Estimates, from a fitted model

compound | ML-estimated lattice constant a [nm]
CeNiPt (P-62m) is 0.695
ErMn6Si6 (P6/mmm) is 0.5401
KAl9Co2 (P6/mmm) is 0.791
PRhZr (P-62m) is 0.632
Rb2ZnF4 (I4/mmm) is 0.4142
S3In2Au (Fd-3m) is 0.915
Sr2LiHC3 (P4/mbm) is 0.725
F4I2PtRb2 (I4/mmm) is 0.635
K3EuGe2O7 (P63/mcm) is 0.912
Nd0.435Zr0.36Ir0.145Se2 (Pa-3) is 0.923
Cu2NdSn (Fm-3m) is 0.667
FNaSeSr (P4/nmm) is 0.4247
C2HoNa3O7 (P63/m) is 0.943
N8Na (P6222) is 0.687
Rh2SrPb (Fm-3m) is 0.6166
Rb2Na0.92Ag0.08ScCl6 (Fm-3m) is 1.117
EuNd2O2S2 (P-3m1) is 0.4463
Er2GaFe2.76Mn0.24 (P63/mmc) is 0.676
V5MnP (Fd-3m) is 0.907
CaS10Si4Zn (P4/ncc) is 0.961
CuDyGa3 (I4mm) is 0.4155
Se2Yb (P4/nmm) is 0.4379
Rb0.5Sc0.5Ge (P-43n) is 0.679
K14Pt21O20F16 (R32) is 0.5495
CdNa4P2 (R-3m) is 0.5008
Ba0.92Ni4Sb6.85Sn5.15 (Im-3) is 0.930
Co4NNd (P6/mmm) is 0.4904
BaBi2Cd2 (P-3m1) is 0.4906
Ca3CoO12V4 (Im-3) is 0.789
ReTeS0.4Se0.6 (F-43m) is 1.035
N4Si2Zr (Fd-3m) is 0.887
CoMgP4Se8 (Fd-3m) is 1.044